silver magnesium tin sulfide Ag2MgSnS4 in I-4, antisite magnesium on the tin sublattice (Mg_{Sn}); ML-HSE06 hybrid DFT (remark: further charges may be stable); acceptor ionization energy (0/-) 0.55 eV
Hg2GeO4 in Fddd, Si on Ge's site; ML-r²SCAN+rVV10 with HSE06 band edges (remark: further charges may be stable); acceptor ionization energy (0/-) 2.84 eV
aluminum arsenide AlAs in F-43m, arsenic self-interstitial (As_{i}); ML-r²SCAN+rVV10 with HSE06 band edges (remark: further charges may be stable); acceptor ionization energy (0/-) 1.22 eV
BaZn2(PO4)2 in P21/c, chlorine incorporated on the oxygen sublattice (Cl_{O}); ML-r²SCAN with HSE06 band edges (remark: further charges may be stable); acceptor ionization energy (0/-) 4.07 eV
Ag2TiO3 in Cmcm, interstitial H; ML-r²SCAN with HSE06 band edges (remark: further charges may be stable); acceptor ionization energy (0/-) 2.45 eV
GaP in F-43m, P vacancy; ML-DD-RSH-CAM (remark: further charges may be stable); acceptor ionization energy (0/-) 1.46 eV
lanthanum copper aluminum selenide LaCu2AlSe4 in P3121, antimony incorporated on the aluminum sublattice (Sb_{Al}); ML-HSE06 hybrid DFT (remark: further charges may be stable); acceptor ionization energy (0/-) 1.52 eV
tungsten telluride WTe2 in P63/mmc, vanadium incorporated on the tungsten sublattice; ML-r²SCAN+rVV10 with HSE06 band edges (remark: further charges may be stable); acceptor ionization energy (0/-) 0.32 eV
SiO2 in Pbcn, silicon self-interstitial (Si_{i}); ML-HSE06 hybrid DFT (remark: further charges may be stable); acceptor ionization energy (0/-) 6.27 eV
SrSiN2 in Pna21, antisite silicon on the nitrogen sublattice (Si_{N}); ML-DD-RSH-CAM (remark: further charges may be stable); acceptor ionization energy (0/-) 2.53 eV
gallium scandium phosphide Ga3ScP4 in I-42m, silver incorporated on the gallium sublattice (Ag_{Ga}); ML-r²SCAN with HSE06 band edges (remark: further charges may be stable); acceptor ionization energy (0/-) 0.51 eV
strontium oxide SrO2 in I4/mmm, fluorine incorporated on the oxygen sublattice (F_{O}); ML-r²SCAN with HSE06 band edges (remark: further charges may be stable); acceptor ionization energy (0/-) 1.59 eV
barium bismuth fluoride Ba2BiF in P21/c, carbon incorporated on the bismuth sublattice (C_{Bi}); ML-r²SCAN+rVV10 with HSE06 band edges (remark: further charges may be stable); acceptor ionization energy (0/-) 0.84 eV
gallium thorium telluride Ga6ThTe8 in P63/mmc, antisite gallium on the tellurium sublattice (Ga_{Te}); ML-r²SCAN with HSE06 band edges (remark: further charges may be stable); acceptor ionization energy (0/-) 0.66 eV
BaIn2Ge2O8 in P21/c, antisite indium on the germanium sublattice (In_{Ge}); ML-DD-RSH-CAM (remark: further charges may be stable); acceptor ionization energy (0/-) 3.27 eV
sodium aluminum oxide Na7Al3O8 in P-1, carbon incorporated on the aluminum sublattice (C_{Al}); ML-r²SCAN with HSE06 band edges (remark: further charges may be stable); acceptor ionization energy (0/-) 4.32 eV